# Output of a DFT surrogate for possibly hypothetical materials

ML-r²SCAN+rVV10 run on W13Mo3S31 (R3m) (remark: without LO-TO splitting) finished: highest phonon wavenumber at q = 0 (without LO–TO splitting) = 465 cm^-1